| Crystal | Space group | System | Theory | Vacuum work function [eV] |
|---|---|---|---|---|
| Ba4Ge2Ir3Au | P-3m1 | (0001) surface | ML-DFT (r2SCAN) | 2.47 |